Within ML-r2SCAN meta-GGA, Sr4PtAu2 in C2/m is found to have a wavelength at the reflectance minimum of 427 nm.
LaY2PdTe2Sn3 in Amm2 was studied in ML-r2SCAN meta-GGA, where its wavelength at the reflectance minimum equals 493 nm.
Within ML-r2SCAN meta-GGA, Sc6CuRh5 in Immm is found to have a wavelength at the reflectance minimum of 434 nm.
Ta3Ti3Pb2Se16 in I-4m2 was studied in ML-r2SCAN+rVV10, where its wavelength at the reflectance minimum equals 464 nm.
Within ML-r2SCAN meta-GGA, CoPdAs in P4/nmm is found to have a wavelength at the reflectance minimum of 466 nm.
LaCo2Al2 in P4/nmm was studied in ML-r2SCAN meta-GGA, where its wavelength at the reflectance minimum equals 546 nm.
ordered HfGa0.5Al0.5 in I4_1md was studied in ML-r2SCAN meta-GGA, where its wavelength at the reflectance minimum equals 497 nm.
Within ML-r2SCAN meta-GGA, Co2ZnSn2 in P-3m1 is found to have a wavelength at the reflectance minimum of 490 nm.
BaCuAgGe2 in I-4m2 was studied in ML-r2SCAN meta-GGA, where its wavelength at the reflectance minimum equals 668 nm.
Y5CdP6 in C2/m was studied in ML-r2SCAN meta-GGA, where its wavelength at the reflectance minimum equals 489 nm.
Within ML-r2SCAN meta-GGA, NiHf2Si9 in P4/mmm is found to have a wavelength at the reflectance minimum of 443 nm.
Within ML-r2SCAN meta-GGA, TiZn4Ir in F-43m is found to have a wavelength at the reflectance minimum of 447 nm.
Sr2CaMg6Ir in P-3m1 was studied in ML-r2SCAN meta-GGA, where its wavelength at the reflectance minimum equals 580 nm.
Within ML-r2SCAN meta-GGA, LaYMg8Ir2 in P6mm is found to have a wavelength at the reflectance minimum of 438 nm.
BaRh2As in Pmmn was studied in ML-r2SCAN meta-GGA, where its wavelength at the reflectance minimum equals 458 nm.
ScCu2V in P4/mmm was studied in ML-r2SCAN meta-GGA, where its wavelength at the reflectance minimum equals 507 nm.
MgTaNiZn in F-43m was studied in ML-r2SCAN meta-GGA, where its wavelength at the reflectance minimum equals 514 nm.
Within ML-r2SCAN meta-GGA, La4Y6Ag15Au25 in Ibam is found to have a wavelength at the reflectance minimum of 428 nm.
Ca5CuHg8Te7P3 in R-3m was studied in ML-r2SCAN+rVV10, where its wavelength at the reflectance minimum equals 565 nm.
Within ML-r2SCAN meta-GGA, ScMgCa2B in P4/mmm is found to have a wavelength at the reflectance minimum of 505 nm.
Within ML-r2SCAN meta-GGA, CoRe5Ge9Ir6 in Cmmm is found to have a wavelength at the reflectance minimum of 541 nm.
Within ML-r2SCAN meta-GGA, Sc6NiIr5 in Immm is found to have a wavelength at the reflectance minimum of 421 nm.
Eu6Mg3Cd2Si14As16Au3 in I-4m2 was studied in ML-r2SCAN+rVV10, where its wavelength at the reflectance minimum equals 633 nm.
Within ML-r2SCAN meta-GGA, As3InO in Pm-3m is found to have a wavelength at the reflectance minimum of 528 nm.